Surrogate-model predictions

Pnma TiSi(210) on Pm-3m AuZn(110); ML-predicted r2SCAN+rVV10; interfacial work of separation: 2.22 J m-2
Fm-3m CoSi2(111) on P4/mbm Hf3Si2(110); ML-predicted r2SCAN+rVV10; interfacial work of separation: 4.42 J m-2
orthorhombic TiB(001) on top of rhombohedral NaN₃(112̄0); ML-predicted r2SCAN+rVV10 (remark: this method failed a lab check: work of separation); interfacial work of separation: 1.19 J m-2
trigonal Co₂AlSi₂(112̄0) on top of tetragonal TaNi₂(001); ML-predicted r2SCAN+rVV10; interfacial work of separation: 3.96 J m-2
hexagonal Ru₇B₃(0001) on top of trigonal ZrSe₂(0001); ML-predicted r2SCAN+rVV10 (remark: this method failed a lab check: work of separation); interfacial work of separation: 1.91 J m-2
tetragonal AlInP₂(112) [zincblende (110)] on top of cubic ZnAl₂O₄(110); ML-predicted r2SCAN+rVV10; interfacial work of separation: 1.51 J m-2
hexagonal Zr₅Ge₃(101̄0) on top of cubic NaCl(110); ML-predicted r2SCAN+rVV10 (remark: this method failed a lab check: work of separation); interfacial work of separation: 0.9 J m-2
cubic PtIn₂(111) on top of hexagonal PdTe(101̄1); ML-predicted r2SCAN+rVV10; interfacial work of separation: 1.48 J m-2
Fm-3m KCl(110) on Pnnm FeSe2(101); ML-predicted r2SCAN+rVV10; interfacial work of separation: 0.32 J m-2
rhombohedral B(101̄1) on top of hexagonal CdSe(101̄0); ML-predicted r2SCAN+rVV10; interfacial work of separation: 1.91 J m-2
cubic CoSi₂(110) on top of orthorhombic Nb₂B₃(010); ML-predicted r2SCAN+rVV10; interfacial work of separation: 4.09 J m-2
tetragonal ZrAl₃(101) on top of hexagonal PbI₂(0001) [4H polytype]; ML-predicted r2SCAN+rVV10 (remark: this method failed a lab check: work of separation); interfacial work of separation: 0.58 J m-2
I-42m Cu2CdSnTe4(103) on P63/mmc CuScO2(10-10); ML-predicted r2SCAN+rVV10; interfacial work of separation: 0.58 J m-2
hexagonal Be(0001) on top of hexagonal WN(0001); ML-predicted r2SCAN+rVV10; interfacial work of separation: 5.23 J m-2
Pnnm RuSb2(110) on P-3m1 Tm2O2S(0001); ML-predicted r2SCAN+rVV10; interfacial work of separation: 0.66 J m-2
hexagonal WN(101̄0) on top of orthorhombic Cr₃C₂(100); ML-predicted r2SCAN+rVV10; interfacial work of separation: 3.44 J m-2